Machine-learning estimates, not calculations

formula, space group, case, theory, remark, result
alpha-Al2O3, R-3c, Ge on Al's site next to Li on Al's site, surrogate HSE06, shallow levels aren't counted, E(+2/+1) - E_VBM 0.39 eV
rutile SnO2, -, antimony–iron defect pair (Sb_{Sn}–Fe_{i}), estimated HSE06, shallow levels aren't counted, E(+4/+3) - E_VBM 0.28 eV
tungstenite (WS2), "P63/mmc, No. 194", titanium–lithium defect pair (Ti_{W}–Li_{i}), surrogate HSE06, shallow levels aren't counted, E(0/-1) - E_VBM 0.17 eV
CuAu-I ordered InGaAs2, -, "yttrium–zinc defect pair (Y_{In}–Zn_{Ga}), alloy in an ordered configuration", ML-estimated HSE06, -, Eb (positive means attraction) for neutral defects -0.02 eV
4H-SiC, "P63mc, No. 186", tin–titanium defect pair (Sn_{C}–Ti_{Si}), ML-HSE06, shallow levels aren't counted, E(+1/0) - E_VBM 0.87 eV
wurtzite AlN, "P63mc, No. 186", "migration of the manganese interstitial, 2+ charge state", ML-predicted r2SCAN, -, migration barrier 1.8 eV
wurtzite BeO, -, nickel–chlorine defect pair (Ni_{Be}–Cl_{i}), surrogate HSE06, shallow levels aren't counted, E_CBM - E(+2/+1) 9.17 eV
hexagonal La2O3, "P-3m1, No. 164", beryllium–gallium defect pair (Be_{La}–Ga_{La}), ML-estimated HSE06, -, Eb (positive means attraction) for (Be_{La}–Ga_{La})^{-4} from Be_{La}^{-2} + Ga_{La}^{-2} 0.08 eV
monoclinic HfO2, -, copper–oxygen defect pair (Cu_{i}–O_{i}), surrogate HSE06, -, Eb (positive means attraction) for Fermi level at the host's own trapped hole's level -1.27 eV
cubic GaAs, -, gallium–phosphorus defect pair (Ga_{As}–P_{Ga}), ML-estimated HSE06, shallow levels aren't counted, E(0/-2) - E_VBM 1.32 eV
Cu2O, "Pn-3m, No. 224", carbon–chlorine defect pair (C_{O}–Cl_{O}), estimated HSE06, shallow levels aren't counted, E(-1/-2) - E_VBM 1.85 eV
cubic diamond (C), -, chlorine–iron defect pair (Cl_{C}–Fe_{i}), ML-HSE06, -, Eb (positive means attraction) for (Cl_{C}–Fe_{i})^{+3} from Cl_{C}^{+2} + Fe_{i}^{+1} -0.85 eV
wurtzite GaN, "P63mc, No. 186", zinc–chromium defect pair (Zn_{Ga}–Cr_{i}), ML-estimated HSE06, -, Eb (positive means attraction) for (Zn_{Ga}–Cr_{i})^{+2} from Zn_{Ga}^{-1} + Cr_{i}^{+3} 2.11 eV
m-ZrO2, -, hafnium–lithium defect pair (Hf_{Zr}–Li_{i}), surrogate HSE06, -, Eb (positive means attraction) for neutral defects 0.01 eV
zinc-blende SiGe, -, "aluminum–yttrium defect pair (Al_{Si}–Y_{Si}), alloy in an ordered configuration", ML-estimated HSE06, shallow levels aren't counted, E(-1/-2) - E_VBM 0.54 eV
β-Si3N4, -, vacancy–beryllium defect pair (V_{Si}–Be_{i}), ML-HSE06, -, Eb (positive means attraction) for Fermi energy at mid-gap 5.98 eV